Ba2H3Cl(0001) surface (space group P-3m1), from the bulk band edges / ML-HSE / VBM depth below vacuum: 5.21 eV
amorphous Sn54Ga24Au22 oxide / ML-r²SCAN+rVV10 (remark: a learned potential made the glass) / material density: 6.85 g/cm^3